Estimates, from a fitted model

For each compound: ML-estimated fundamental band gap [electron volts]; ML-estimated bulk modulus [gigapascals]; ML-estimated formation enthalpy per atom [eV/atom]; ML-estimated heat conductivity [W/(m K)]
Ag3As0.9Sb0.1S3, 2.05 28.3 -0.17 0.302
R-3c Sr0.96Ca0.04Al2B2O7, 6.42 89 -3.16 4.34
Cs4HgSe3.76S0.24HO0.5, 1.78 15.3 -0.97 0.334
PdBa2O3F2, 2.04 69 -2.52 1.92
Eu2FeVO7, 2.42 132 -2.87 3.18
YFe2LaO6, 2.05 171 -2.85 4.01
TlV0.8P0.2O3, 2.57 36.2 -2.00 1.07
CWO, 1.11 313 -0.81 24.4
Re3Te4Cl, 0.94 29.5 -0.30 1.30
SrSb, 0.45 38.0 -1.07 1.82
CsTmZnS3, 3.33 32.3 -1.78 1.27
CdTeCl, 2.26 28.9 -0.76 0.75
PrV0.9As0.1O4, 3.29 110 -3.10 4.74
Mg0.98Zn0.02Au2F8 (No. 14), 3.28 19.5 -1.81 1.58
Bi0.02La1.98Ga0.33SbS5, 1.83 52 -1.65 0.90
Ba2CuSiS5, 2.75 51 -1.57 0.88
PdSeO, 1.08 56 -0.46 8.4
Li3VIn4Se5S8, 1.75 27.1 -0.77 1.27
Ga0.9Hg0.19Sb0.81Te0.1, 0.56 56 -0.20 2.71
sodium metaplumbate, 2.60 76 -1.49 2.90
CeBrO, 3.09 53 -3.29 2.46
Cs0.08Tl0.92AlCl4, 5.41 11.6 -1.67 0.56
Sb0.1In0.5Ga0.38P0.9Al0.12, 1.72 75 -0.41 5.4
PbB0.8Bi0.2O2I, 2.80 32.4 -1.60 0.87